Estimates from a network trained on simulations.

Compound; Space group; Case; Functional; Ionization potential (IP) [eV]
LiTlSrO3; P21/m; (001) surface, from the bulk band edges; ML-DFT (r2SCAN); 5.31